Output of a DFT surrogate for materials that may not exist (not calculations)

Compound  Method  Remark  ΔVT [V]
amorphous SiO2/HfO2 gate stack with 75% P–25% Ga oxide dipole layer  ML-r2SCAN meta-GGA  a learned potential made the glass; this method failed a lab check; the HfO2 is largely crystalline  -0.298
(Bi,Sn)Ox-inserted amorphous SiO2/HfO2 at a cation dose of 10.9×10¹⁴ cm⁻² (50% Bi, 50% Sn)  ML-r2SCAN meta-GGA  a learned potential made the glass; this method failed a lab check; the HfO2 is largely crystalline  -0.371
amorphous SiO2/HfO2 gate stack with 75% W–25% Li oxide dipole layer  ML-r2SCAN meta-GGA  a learned potential made the glass; this method failed a lab check; the HfO2 is largely crystalline  -0.494
amorphous SiO2/HfO2 with a dipole layer of Sr oxide (10.9×10¹⁴ cations/cm²)  ML-r2SCAN meta-GGA  a learned potential made the glass; this method failed a lab check; the HfO2 is largely crystalline  -1.148
amorphous SiO2/HfO2 with a dipole layer of Sr oxide (3.6×10¹⁴ cations/cm²)  ML-r2SCAN meta-GGA  a learned potential made the glass; this method failed a lab check; the HfO2 is largely crystalline  -1.148
amorphous SiO2/HfO2 with an oxide layer of Sc  ML-r2SCAN meta-GGA  a learned potential made the glass; this method failed a lab check; the HfO2 is largely crystalline  -0.118
a-SiO2/a-HfO2 (Ta oxide layer)  ML-r2SCAN meta-GGA  a learned potential made the glass; this method failed a lab check; the HfO2 is largely crystalline  -0.220
(Nd,Zr)Ox-inserted amorphous SiO2/HfO2 at a cation dose of 3.6×10¹⁴ cm⁻² (50% Nd, 50% Zr)  ML-r2SCAN meta-GGA  a learned potential made the glass; this method failed a lab check; the HfO2 is largely crystalline  -0.350
amorphous SiO2/HfO2 gate stack with 50% La–50% Ti oxide dipole layer  ML-r2SCAN meta-GGA  a learned potential made the glass; this method failed a lab check; the HfO2 is largely crystalline  -0.355
amorphous SiO2/HfO2 with an oxide layer of Sc, at 3.6×10¹⁴ cations/cm²  ML-r2SCAN meta-GGA  a learned potential made the glass; this method failed a lab check; the HfO2 is largely crystalline  -0.118
amorphous SiO2/HfO2 gate stack with 50% B–50% Ho oxide dipole layer  ML-r2SCAN meta-GGA  a learned potential made the glass; this method failed a lab check; the HfO2 is largely crystalline  -0.237
amorphous SiO2/HfO2 with an oxide layer of 75% Sn and 25% Gd  ML-r2SCAN meta-GGA  a learned potential made the glass; this method failed a lab check; the HfO2 is largely crystalline  -0.120
amorphous SiO2/HfO2 gate stack with 50% La–50% Nd oxide dipole layer  ML-r2SCAN meta-GGA  a learned potential made the glass; this method failed a lab check; the HfO2 is largely crystalline  -0.621
(Ca,P)Ox-inserted amorphous SiO2/HfO2 at a cation dose of 3.6×10¹⁴ cm⁻² (50% Ca, 50% P)  ML-r2SCAN meta-GGA  a learned potential made the glass; this method failed a lab check; the HfO2 is largely crystalline  -0.561
amorphous SiO2/HfO2 gate stack with 75% Mg–25% Ta oxide dipole layer  ML-r2SCAN meta-GGA  a learned potential made the glass; this method failed a lab check; the HfO2 is largely crystalline  -0.256
amorphous SiO2/HfO2 gate stack with 75% Sr–25% Ho oxide dipole layer  ML-r2SCAN meta-GGA  a learned potential made the glass; this method failed a lab check; the HfO2 is largely crystalline  -0.992
amorphous SiO2/HfO2 gate stack with 50% B–50% Dy oxide dipole layer  ML-r2SCAN meta-GGA  a learned potential made the glass; this method failed a lab check; the HfO2 is largely crystalline  -0.260
amorphous SiO2/HfO2 gate stack with 75% W–25% Rb oxide dipole layer  ML-r2SCAN meta-GGA  a learned potential made the glass; this method failed a lab check; the HfO2 is largely crystalline  -0.877
amorphous SiO2/HfO2 with an oxide layer of 75% Na and 25% Sr  ML-r2SCAN meta-GGA  a learned potential made the glass; this method failed a lab check; the HfO2 is largely crystalline  -1.528
amorphous SiO2/HfO2 with an oxide layer of 75% Sc and 25% Lu  ML-r2SCAN meta-GGA  a learned potential made the glass; this method failed a lab check; the HfO2 is largely crystalline  -0.145
amorphous SiO2/HfO2 gate stack with 75% Nd–25% Sc oxide dipole layer  ML-r2SCAN meta-GGA  a learned potential made the glass; this method failed a lab check; the HfO2 is largely crystalline  -0.492
amorphous SiO2/HfO2 gate stack with 50% Rb–50% Y oxide dipole layer  ML-r2SCAN meta-GGA  a learned potential made the glass; this method failed a lab check; the HfO2 is largely crystalline  -1.264
amorphous SiO2/HfO2 with an oxide layer of 50% Sm and 50% W  ML-r2SCAN meta-GGA  a learned potential made the glass; this method failed a lab check; the HfO2 is largely crystalline  -0.297
amorphous SiO2/HfO2 gate stack with 50% Ac–50% V oxide dipole layer  ML-r2SCAN meta-GGA  a learned potential made the glass; this method failed a lab check; the HfO2 is largely crystalline  -0.407
amorphous SiO2/HfO2 gate stack with 75% B–25% Mo oxide dipole layer  ML-r2SCAN meta-GGA  a learned potential made the glass; this method failed a lab check; the HfO2 is largely crystalline  -0.197
amorphous SiO2/HfO2 gate stack with 75% Nd–25% Ac oxide dipole layer  ML-r2SCAN meta-GGA  a learned potential made the glass; this method failed a lab check; the HfO2 is largely crystalline  -0.590
amorphous SiO2/HfO2 with a dipole layer of B oxide (10.9×10¹⁴ cations/cm²)  ML-r2SCAN meta-GGA  a learned potential made the glass; this method failed a lab check; the HfO2 is largely crystalline  -0.140
amorphous SiO2/HfO2 gate stack with 50% Li–50% Mo oxide dipole layer  ML-r2SCAN meta-GGA  a learned potential made the glass; this method failed a lab check; the HfO2 is largely crystalline  -0.761
amorphous SiO2/HfO2 gate stack with 75% B–25% Dy oxide dipole layer  ML-r2SCAN meta-GGA  a learned potential made the glass; this method failed a lab check; the HfO2 is largely crystalline  -0.230
amorphous SiO2/HfO2 with a dipole layer of Th oxide (10.9×10¹⁴ cations/cm²)  ML-r2SCAN meta-GGA  a learned potential made the glass; this method failed a lab check; the HfO2 is largely crystalline  -0.413
amorphous SiO2/HfO2 with a dipole layer of Cs oxide (3.6×10¹⁴ cations/cm²)  ML-r2SCAN meta-GGA  a learned potential made the glass; this method failed a lab check; the HfO2 is largely crystalline  -2.185
amorphous SiO2/HfO2 gate stack with 75% Bi–25% Lu oxide dipole layer  ML-r2SCAN meta-GGA  a learned potential made the glass; this method failed a lab check; the HfO2 is largely crystalline  -0.619